Estimates, from a fitted model

# ML-estimated lattice component of the thermal conductivity [W/(m K)]; ML-estimated highest zone-centre phonon frequency [THz]
SrAgN, 3.00, 15.9
GaAlSb2, 22.8, 9.80
Na4BaCa3Sb4, 1.31, 6.35
EuZn2Bi2, 1.92, 4.65
La3Cd3As5, 1.50, 6.02
NPSb, 8.4, 23.8
Cr0.019Ga0.001Si0.99Te, 2.79, 11.3
La0.9Os4P0.96Sb11.04, 1.94, 8.56
YbSb2Rh2, 2.84, 7.10
ScTiCo2Sb2, 6.0, 8.63
FeAs2O (Im-3, no. 204), 8.2, 15.1
Ni0.4Zr5.55B0.85Co2.2, 4.70, 12.0
OsSn3, 2.20, 6.25
CrTe2Cu, 1.30, 7.43
Eu0.96Fe4Sb2.985N8.955, 10.6, 24.0
ZnPdS2, 8.8, 11.0
NaCa3Cd6SnAs7, 1.01, 6.65
Sr2CdN2, 4.37, 17.0
Eu5AsPd2, 1.15, 4.46
Nb0.65Ti0.35Se2, 3.62, 9.48
ReTeSe, 10.1, 8.54
VSi2Se, 13.9, 13.8
Ag2ZnSnTe4, 1.06, 5.76
GaNiAgS3, 1.87, 12.3
Cu2Sn0.1HgGe0.9Te4, 1.06, 6.71
Ag0.01Bi2Te2S0.98Se0.02, 0.84, 5.79
GdPtSn (F-43m, no. 216), 3.38, 5.54
In4Sb3, 1.28, 4.73
ZrBiNi, 4.40, 6.75
Nb0.8Co0.25SbRu0.75, 4.10, 8.30
SrKSb (P63/mmc, no. 194), 1.24, 4.59
Pr0.72Gd0.18Fe4Sb12, 1.21, 7.65